1. amorphous Bi74S26 oxide: ML-r²SCAN+rVV10 (remark: a learned potential made the glass) elastic modulus 42.1 GPa
2. amorphous Al67Zr27Ti6 oxide: ML-r²SCAN+rVV10 (remark: a learned potential made the glass) elastic modulus 148 GPa
3. Hf₀.₄₆Zr₀.₂₈Ti₀.₁₉Al₀.₀₇O₁.₉₆₅ glass: ML-r²SCAN+rVV10 (remark: a learned potential made the glass) elastic modulus 141 GPa
4. Ge₀.₇₁Zr₀.₂₁Ti₀.₀₈O₂ glass: ML-r²SCAN+rVV10 (remark: a learned potential made the glass) elastic modulus 62 GPa